Estimates, from a fitted model

As discussed, the ML-estimated atomic volume of AsGe3H6LiO7 is 11.59 Å³. Recall that the ML-estimated Debye temperature θ_D of Im-3m Nb0.8Mn0.2 is 310 kelvins. FeRh2O4 (space group Fd-3m) is characterized by an ML-estimated direct band-gap energy of 1.59 electronvolts. This thesis concerns Na5P2Be2As, which has an ML-estimated fundamental gap of 1.79 eV.